Surrogate-model predictions

When I4/mmm TiAl3(001) on P4/nmm CuMnAs(001) is calculated with surrogate r²SCAN+rVV10, the work of separation is 4.26 J/m².
When bcc W(111) covered by PdHg(110) is calculated with surrogate r²SCAN+rVV10, the work of separation is 3.15 J/m².
When hexagonal NbN(10-10) covered by MgAg(111) is calculated with surrogate r²SCAN+rVV10, the work of separation is 1.75 J/m².
We ran surrogate r²SCAN+rVV10 on the La-ended La<sub>2</sub>SiO<sub>5</sub>(010)/Zr(0001) interface (remark: this method failed a lab check: a work of adhesion's change between two substrates) and found that its work of separation is 1.89 J/m².
We ran surrogate r²SCAN+rVV10 on Sr(001) on YF3(111) (β-YF3 structure) (remark: this method failed a lab check: a work of adhesion's change between two substrates) and found that its work of separation is 0.76 J/m².
We ran surrogate r²SCAN+rVV10 on Pt<sub>3</sub>Si(110) covered by TaN(11-20) [P-62m] and found that its work of separation is 2.37 J/m².
When the N-ended tungsten carbide-structured TaN(10−12)/Ni(111) interface is calculated with surrogate r²SCAN+rVV10 (remark: this method has passed no lab check, and failed one on pairs that react), the work of separation is 2.88 J/m².
When ZrIr<sub>3</sub>(100) covered by ThSe(100) is calculated with surrogate r²SCAN+rVV10, the work of separation is 3.63 J/m².
We ran surrogate r²SCAN+rVV10 on P63/mmc BaAgSb(10-10) on I4/mmm Ba2ZrS4(001) and found that its work of separation is 0.61 J/m².
We ran surrogate r²SCAN+rVV10 on P6/mmm ScB2(0001) on Fdd2 PdF4(100) (remark: this method failed a lab check: work of separation) and found that its work of separation is 9.23 J/m².
When Pnma Ni2Si(001) on Pm-3m TiTc(100) is calculated with surrogate r²SCAN+rVV10, the work of separation is 4.78 J/m².
We ran surrogate r²SCAN+rVV10 on CuAu(101) covered by V<sub>8</sub>N(100) and found that its work of separation is 4.27 J/m².
We ran surrogate r²SCAN+rVV10 on CaZrO<sub>3</sub>(010) covered by tetragonal YSi<sub>2</sub>(001) (remark: this method failed a lab check: work of separation) and found that its work of separation is 1.25 J/m².
We ran surrogate r²SCAN+rVV10 on P-3m1 Ta2C(0001) on Pnma NdGaO3(110) (remark: this method failed a lab check: work of separation) and found that its work of separation is 2.55 J/m².
When Pm-3n Mo3Ga(110) on P63/mcm Hf5Al3N(10-10) is calculated with surrogate r²SCAN+rVV10, the work of separation is 4.27 J/m².
We ran surrogate r²SCAN+rVV10 on Gd<sub>2</sub>BiO<sub>2</sub>(001) covered by Pt<sub>3</sub>Ge(101) and found that its work of separation is 3.29 J/m².
When the Ti<sub>2</sub>N(110)/La(001) interface is calculated with surrogate r²SCAN+rVV10 (remark: this method has passed no lab check, and failed one on pairs that react), the work of separation is 2.47 J/m².
We ran surrogate r²SCAN+rVV10 on trigonal La<sub>2</sub>O<sub>3</sub>(0001) covered by BaI<sub>2</sub>(001) and found that its work of separation is 0.54 J/m².
We ran surrogate r²SCAN+rVV10 on PdGe(011) covered by MoB<sub>2</sub>(10-11) and found that its work of separation is 2.84 J/m².
When P21/m PbTi3O7(001) on Pmn21 Cu2MgSiSe4(010) is calculated with surrogate r²SCAN+rVV10, the work of separation is 0.66 J/m².
When Pm-3m ZrRu(100) on Fm-3m SnTe(100) is calculated with surrogate r²SCAN+rVV10 (remark: this method failed a lab check: work of separation), the work of separation is 3.24 J/m².
We ran surrogate r²SCAN+rVV10 on Mg<sub>2</sub>Sn(111) covered by Sc<sub>5</sub>Si<sub>3</sub>(0001) (remark: this method failed a lab check: work of separation) and found that its work of separation is 2.17 J/m².
We ran surrogate r²SCAN+rVV10 on the Si-ended RuSi(111)/Pt(111) interface (remark: this method has passed no lab check, and failed one on pairs that react) and found that its work of separation is 4.33 J/m².
We ran surrogate r²SCAN+rVV10 on P-3m1 MgAl2C2(10-11) on C2/c LaNbO4(110) and found that its work of separation is 1.33 J/m².
When Ca<sub>2</sub>Al<sub>2</sub>O<sub>5</sub>(110) covered by Ta<sub>3</sub>AlC<sub>2</sub>(0001) is calculated with surrogate r²SCAN+rVV10 (remark: this method failed a lab check: work of separation), the work of separation is 1.54 J/m².
We ran surrogate r²SCAN+rVV10 on the B-ended HfB<sub>2</sub>(0001)/Ni(111) interface (remark: this method has passed no lab check, and failed one on pairs that react) and found that its work of separation is 5.24 J/m².
When HfS<sub>3</sub>(001) covered by TiSi<sub>2</sub>(021) [Cmcm] is calculated with surrogate r²SCAN+rVV10 (remark: this method failed a lab check: work of separation), the work of separation is 0.82 J/m².
We ran surrogate r²SCAN+rVV10 on RuAl(111) covered by tetragonal MoO<sub>2</sub>(100) and found that its work of separation is 2.5 J/m².
When Nb<sub>21</sub>S<sub>8</sub>(100) covered by Nb<sub>3</sub>S<sub>4</sub>(11-20) is calculated with surrogate r²SCAN+rVV10, the work of separation is 2.23 J/m².
We ran surrogate r²SCAN+rVV10 on MgWO<sub>4</sub>(010) covered by V<sub>3</sub>Si(110) (remark: this method failed a lab check: work of separation) and found that its work of separation is 1.97 J/m².
We ran surrogate r²SCAN+rVV10 on the TiAl-ended Ti<sub>3</sub>AlC(111)/Sr(001) interface (remark: this method has passed no lab check, and failed one on pairs that react) and found that its work of separation is 1.68 J/m².
When CaO(100) covered by V(100) is calculated with surrogate r²SCAN+rVV10 (remark: this method failed a lab check: work of separation), the work of separation is 1.52 J/m².